| Compound | Theory | Remark | Work of separation [J/m²] |
|---|---|---|---|
| cubic Ir (111)/hexagonal Ru (10-10) | ML-r2SCAN+rVV10 | this method failed a lab check | 5.74 |
| cubic KMgF3 (100)/trigonal SrMg2Bi2 (10-11) | ML-r2SCAN+rVV10 | this method failed a lab check | 0.66 |
| P6/mmm ScB2(10-11) on Fddd Sc2Te3(001) | ML-r2SCAN+rVV10 | this method failed a lab check | 1.21 |
| tetragonal Mo2B (211)/cubic ZrC (100) | ML-r2SCAN+rVV10 | this method failed a lab check | 3.37 |